Task: estimate the ML-r²SCAN+rVV10 result for BL CdBr₂ (remark: this method failed a lab check).
Answer: interfacial work of separation 0.18 J m⁻²

Q: What does ML-r²SCAN+rVV10 give for the interface between Ru(0001) and B-terminated Ta₂B(001) (CuAl2 structure) (remark: this method failed a lab check)?
A: The ideal work of separation (W_sep) is 5.5 J m⁻².

Q: What does ML-r²SCAN with HSE06 band edges give for iron replacing tungsten in α-W₂La₂O₉ (remark: further charges may be stable)?
A: The (+/0) defect level above the top of the valence band is 1.1 eV.

Q: What does an ML model of a dielectric-dependent hybrid + spin-orbit coupling give for the Ag₀.₅K₀.₅NbO₃/Pb₀.₅Ba₀.₅TiO₃ heterojunction, (001) orientation, at the in-plane lattice constant of LaScO₃ (remark: this method failed a lab check)?
A: The valence band offset ΔEv (positive if lower in the second layer) is -0.3 eV.

Task: estimate the ML-r²SCAN+rVV10 result for the interface between W(110) and Sn-terminated CaSnO₃(010) (orthorhombic perovskite structure) (remark: this method failed a lab check).
Answer: ideal work of separation (W_sep) 3.2 J m⁻²

Task: estimate the ML-DFT (r2SCAN) result for PdYbGe (space group P6₃mc).
Answer: enthalpy of formation -0.9 eV per atom

Q: What does ML-r²SCAN with HSE06 band edges give for the c-BN(001)–VSi₂ interface (remark: this method failed a lab check)?
A: The electron barrier height is 3.0 eV.

Q: What does ML-r²SCAN+U give for MnNa₂F₄ (space group I4/m)?
A: The bulk modulus is 49 GPa.

Q: What does ML-r²SCAN with HSE06 band edges give for a native oxygen interstitial in WSmO₃N (space group P1̄) (remark: further charges may be stable; 4f levels left out)?
A: The (+/0) defect level above the top of the valence band is 1.1 eV.

Task: estimate the ML-DFT (r2SCAN) result for Fr2TlF5 (space group P4/mmm).
Answer: me* 0.7 m0

Q: What does ML-DFT (r2SCAN) give for Zr₂ThSr₂BaN₆ (space group Pm)?
A: The shear elastic modulus is 62 GPa.

Task: estimate the ML-r²SCAN with HSE06 band edges result for a native arsenic interstitial in NbCa₆As₈ (space group Fm3̄m) (remark: further charges may be stable).
Answer: (+/0) defect level above the top of the valence band 0.5 eV

Q: What does ML-DFT (r2SCAN) give for AgHg₂SbTe₅ (space group Pnma)?
A: The bulk modulus is 21 GPa.

Q: What does ML-DFT (r2SCAN) give for Pd₆ScAs (space group P4/mmm)?
A: The enthalpy of formation is -0.6 eV per atom.

Q: What does ML-r²SCAN+rVV10 give for YSbO3 (space group Pnma)?
A: The effective mass of holes is 1.3 m0.

Task: estimate the ML-DFT (r2SCAN) result for amorphous Mo70Ti12Al6Nb12 (remark: a learned potential made the glass).
Answer: material density 8.7 g/cm^3